amorphous Sb-Ta-Ge (36 at.% Ta and 11 at.% Ge, balance Sb) by ML-r2SCAN with HSE06's shift (remark: a learned potential made the glass; this method failed a lab check) -> predicted Tauc gap energy ET 1.6 eV
LaMoO₄ (space group C2/c, #15) by ML-r²SCAN -> hole effective mass 6 mₑ
CrNiGe₃ (space group Cmmm, #65) by ML-r²SCAN -> ΔHf 0.0 eV atom⁻¹
HgBeSe2 (space group Pna21), Se on Hg's site by ML-r2SCAN with HSE06 band edges (remark: further charges may be stable) -> acceptor level (0/1-) above Ev 1.5 eV
In₀.₂₅Al₀.₇₅As₀.₃₇₅Sb₀.₆₂₅/In₀.₅Al₀.₅As₀.₄₃₇₅Sb₀.₅₆₂₅ heterojunction, strained to InP₀.₉₃₇₅Sb₀.₀₆₂₅ (001) by ML-HSE06 with spin–orbit coupling (remark: this method failed a lab check) -> valence band lineup (In₀.₂₅Al₀.₇₅As₀.₃₇₅Sb₀.₆₂₅ measured from In₀.₅Al₀.₅As₀.₄₃₇₅Sb₀.₅₆₂₅) -0.1 eV
Sr3Mn2Cr5GaO17 (space group I-4m2) by ML-r2SCAN+U -> average electron effective mass 5 mₑ
Cs₂RbAsS₄ (space group Fddd, #70) by ML-r2SCAN+rVV10 -> predicted band gap Eg 2.6 eV
largely disordered IrCa/amorphous ZrO₂ stack by ML-r²SCAN (remark: a learned potential made the glass; this method failed a lab check) -> Φm,eff 3.6 eV
AlCu2AgSn14Ir2Rh8 (space group P1) by ML-r2SCAN+rVV10 -> predicted band gap Eg 0.0 eV
amorphous Si91B9 oxynitride with 27% N by ML-r2SCAN+rVV10 (remark: a learned potential made the glass) -> formation energy per atom (E_form) -2.3 eV atom⁻¹
Cs₂BaVFe₈Se₁₂ (space group Pna2₁, #33) by ML-r²SCAN -> bulk modulus K 26 GPa
Sr2TiTe4 (space group Pbam), (011) surface, from the bulk band edges by ML-r2SCAN+rVV10 -> ionization potential 4.4 eV
amorphous CaBiON (23.4 at.% Ca, 22.5 at.% Bi, 48.2 at.% O and 6 at.% N) by ML-r2SCAN+rVV10 (remark: a learned potential made the glass) -> formation energy per atom (E_form) -2.0 eV atom⁻¹
LaS deposited on AlN(000-1) by ML-r2SCAN with HSE06 band edges (remark: this method failed a lab check) -> n-SBH 2.8 eV
ZrGa₂ deposited on AlGaAs₂(110) by ML-r2SCAN with HSE06 band edges (remark: this method failed a lab check) -> n-SBH 0.8 eV
C₁₄H₂₂N₂Sn (space group Cmcm, #63), Nᵢ defect, in the growth limit that most favours this defect by ML-r2SCAN with HSE06 band edges (remark: further charges may be stable) -> E_form (EF at midgap) 3.0 eV